Estimated by a model fitted to DFT

At the ML-predicted HSE06 level, a complex of a single Ti atom replacing Al and the B-on-Al substitution at nearest-neighbour separation in alpha-Al2O3 shows an energy lowering upon pairing, B_Al(0) + Ti_Al(+1) → B_Al–Ti_Al(+1) of 0.43 eV.

At the surrogate HSE06 level, Y replacing an In atom next to a Zn_In substitution in bixbyite In2O3 [Ia-3] (remark: shallow levels aren't counted) shows a +1/0 level relative to the VBM of 0.59 eV.

According to surrogate HSE06, As at a Mo site paired with a Fe interstitial in 2H-MoS2 has a binding energy for all-neutral constituents of 1.74 eV.

According to ML-predicted HSE06, the Fe_Ga-Fe_i pair in β-Ga2O3 [C2/m] (remark: shallow levels aren't counted) has a thermodynamic charge transition level (+1/0) from the valence band of 3.24 eV.

At the ML-predicted HSE06 level, substitutional La on the Zr site as a nearest neighbour of Ga on the O sublattice in Hf0.5Zr0.5O2 in hafnia's polar orthorhombic form, with Hf and Zr in alternate (001) planes shows a binding energy associated with Ga_O(-1) + La_Zr(-1) → Ga_O–La_Zr(-2) of 0.23 eV.

At the ML-HSE06 level, the As_N-Na_i complex in wurtzite AlN [P63mc] (remark: shallow levels aren't counted) shows a location of ε(+3/+2) above the valence band edge of 0.21 eV.

According to ML-HSE06, mobile interstitial Ag in the +1 charge state in GaN [P63mc] (wurtzite) has a migration enthalpy of 0.68 eV.

At the ML-estimated HSE06 level, a Na atom occupying a Ga site beside In replacing a Ga atom in zinc-blende GaAs [F-43m] shows a binding energy for all-neutral constituents of 0.06 eV.

According to ML-r2SCAN, Ge(i)^+2 in bixbyite Y2O3 has a migration barrier of 1.52 eV.

According to ML-HSE06 hybrid DFT, a complex of an interstitial vanadium atom and a Ge vacancy in Ge-I has a binding energy (> 0 is attractive) for (Va_Ge–vanadium_i)^• formed from Va_Ge′ + vanadium_i^•• of 2.23 eV.

According to ML-r2SCAN, mobile interstitial Mo carrying total charge +4 in BAs (zinc-blende) has a hopping barrier for long-range diffusion of 2.6 eV.

At the ML-predicted HSE06 level, one P atom in place of a host O atom directly beside Y at a site normally held by Hf in m-HfO2 (remark: shallow levels aren't counted) shows a charge transition level (0/-2) below the conduction band minimum of 2.88 eV.